Estimates for ideal, clean interfaces

cubic Au(111)/cubic LuNiSb(100) interface | ML-predicted r2SCAN+rVV10 (remark: this method failed a lab check: work of separation) | work of separation 2.37 J/m2